Learned estimates of DFT results for materials that may not exist (not first-principles results):

With ML-r2SCAN+rVV10, we obtain for tetragonal HfGa [P4/mmm] a ΔEf of -0.50 eV per atom.